A fitted model's guesses (not first-principles results)

## CaCO3(10-14) (R-3c)/SiO2(10-10) (P3221) heterointerface, fit 3
ML-r²SCAN+rVV10 with HSE06 band edges results
conduction offset (film less substrate): 0.49 eV

## SrCaIn6NiPt [No. 63]
ML-DFT (r2SCAN) results
interband ε2 (3 eV): 11.5